{"formula": "Ca2 F1 O3 V1", "sg": "#59", "xc": "ML-r2SCAN+U", "cell volume per atom [Å3/atom]": 12}